## Al(100) on Nb2O5(100)
ML-r2SCAN+rVV10 with HSE06 band edges results
remark: this method failed a lab check
Ec − EF at the interface: 0.23 eV